Properties predicted by machine learning for possibly hypothetical materials (not first-principles results):

Calculations on Ba4Au2In in I-4 with ML-DFT (r2SCAN) yield a shear modulus of 8.7 GPa.